Rough figures, taken from calculations and perturbed at random.

The entry for interstitial hafnium (Hf_i) diffusion in MgO (doubly positive, unpaired electrons: 2) (remark: If the spin changes on the way, to 0 unpaired electrons, the barrier in r2SCAN could be as low as 0.82 eV; If the spin changes on the way, to 0 unpaired electrons, the barrier in HSE06 could be as low as 0.78 eV) records the approximate r2SCAN migration barrier for 3D diffusion as about 1.78 eV.
For interstitial iron (Fe_i) diffusion in diamond-cubic C (net charge 0, unpaired electrons: 2), the migration barrier for 3D diffusion at the approximate HSE06 level of theory is about 0.76 eV.
Within approximate r2SCAN with HSE06 band edges, the n-type Schottky barrier for Cu in contact with diamond(111) (remark: this method failed its lab check) comes to 4.21 eV.
In the approximate HSE06 description of a pair made of a substitutional copper impurity at the gallium site and a substitutional oxygen impurity at the arsenic site in AsGa, the Eb (positive if bound) for neutral defects is 1.32 eV.
The approximate HSE06 result for the Eb (positive if bound) for neutral defects of C on Si's site next to C on Si's site in 4H-SiC (P63mc) is -0.4 eV.
Turning to Sb-doped a-Ti0.50Si0.50/Si contact sample 23 (dopant on Si site 2, layer 1, coordination: 3 Ti + 3 Si), the approximate r2SCAN (VASP, relaxed) ΔSBH for electrons amounts to about -0.10 eV.
In approximate r2SCAN+rVV10 with HSE06 band edges, the p-type Schottky barrier associated with Bi(01-15) [R-3m]/BaHBr(001) [P4/nmm] (remark: this method failed a lab check: a barrier's change between two metals on one substrate) is 1.72 eV.
According to approximate r2SCAN, the Eb (positive if bound) for La_Hf• + La_Zr× → (La_Hf-La_Zr)• for a pair made of a substitutional lanthanum impurity at the hafnium site and a substitutional lanthanum impurity at the zirconium site in HfO4Zr (Pc, chemically ordered alloy) (remark: the host may rearrange around La_Hf–La_Zr(+1); the host may rearrange around La_Hf(+1)) equals 0.40 eV.
For the AuZn(110) [Pm-3m]/FeCo(110) [Pm-3m] interface, the work of separation W_sep at the approximate r2SCAN+rVV10 level of theory is about 2.95 J m-2.
The approximate r2SCAN data give the trap level Et − Ev (-1/-2) for a pair made of a substitutional nitrogen impurity at the oxygen site and a substitutional tantalum impurity at the hafnium site in baddeleyite-type HfO2 as 4.8 eV.
Within approximate HSE06, the trap depth Ec − Et (+2/+1) for a pair made of a substitutional aluminum impurity at the germanium site and a missing oxygen atom in hexagonal GeO2 (remark: a lower state of Al_Ge–v_O(+2) may be missing) comes to 5.28 eV.
In approximate HSE06, the impurity energy in bulk germanium relative to bulk silicon associated with a substitutional Be impurity (Ge or Si site) at the Ge-on-Si(111) interface (areal density 1.95 × 10¹⁴ cm⁻²) is -1.22 eV.
We consider a pair made of a substitutional arsenic impurity at the silicon site and a substitutional vanadium impurity at the silicon site in 4H-CSi (P63mc), for which the approximate HSE06 trap depth Ec − Et (+1/0) is 1.4 eV.
[approximate r2SCAN+rVV10 with HSE06 band edges] The conduction band step from the substrate to the film for an AlGaN2(010) [Pmc21] [wurtzite (10-10)]/LaCuOSe(101) [P4/nmm] junction is about -0.29 eV.
With the approximate HSE06 functional, the trap level Et − Ev (-2/-3) for a pair made of a substitutional nitrogen impurity at the oxygen site and a substitutional silicon impurity at the hafnium site in monoclinic HfO2 (remark: some electrons of N_O–Si_Hf(-2) may be the host's own; some electrons of N_O–Si_Hf(-3) may be the host's own) works out to 5.8 eV.
The approximate r2SCAN prediction for the trap level Et − Ev (+1/0) of a pair made of a substitutional germanium impurity at the gallium site and a missing nitrogen atom in GaN is about 1.73 eV.
